Machine-learning estimates, not calculations

compound & functional & remark & result \\
\hline
cubic Cu$_{3}$Au (111)/trigonal CaZn$_{2}$P$_{2}$ (0001) & ML-r2SCAN+rVV10 & this method failed a lab check: work of separation & interface separation energy 1.5 J/m2 \\
K (110)–ZrO$_{2}$ (001) (tetragonal zirconia structure) interface & ML-r2SCAN+rVV10 & this method failed a lab check: a work of adhesion's change between two substrates & work of interfacial separation per unit area 0.74 J/m2 \\
Fm-3m LaTe(100) on P-4m2 CdZnTe2(100) [zincblende (110)] & ML-r2SCAN+rVV10 & this method failed a lab check: work of separation & interface separation energy 0.76 J/m2 \\
orthorhombic VB (001)/rhombohedral PdCoO$_{2}$ (01$\bar{1}$2) & ML-r2SCAN+rVV10 & - & interface separation energy 3.18 J/m2 \\
orthorhombic PtGe (001)/tetragonal Mn$_{2}$Au (001) & ML-r2SCAN+rVV10 & - & interface separation energy 2.83 J/m2 \\
rhombohedral KLaO$_{2}$ (10$\bar{1}$4)/rhombohedral BaGeF$_{6}$ (10$\bar{1}$0) & ML-r2SCAN+rVV10 & - & interface separation energy 0.48 J/m2 \\
bcc Li (100)/cubic LaZn (110) & ML-r2SCAN+rVV10 & - & interface separation energy 1.15 J/m2 \\
P4/mmm NbIr(101) on Pm-3m YPt3(111) & ML-r2SCAN+rVV10 & - & interface separation energy 4.64 J/m2 \\